Surrogate-model predictions for known or invented materials.

ML-r²SCAN with HSE06 band edges predicts that the ErSi–F-terminated diamond(110) interface (remark: this method failed a lab check; 4f levels left out) has an electron barrier of 0.72 eV.

ML-r²SCAN+rVV10 with HSE06 band edges gives the ML HfS₂/Ag(100) interface (remark: this method failed a lab check) an electron barrier of 0.25 eV.

ML-r²SCAN+rVV10 with HSE06 band edges predicts that Ir(111) on In2O3(11−20) (corundum structure) has an electron barrier of -0.07 eV.

ML-hybrid DFT (HSE06) predicts that C₁₀H₁₁ClO₄S (P2₁) has an electronic permittivity of 2.67.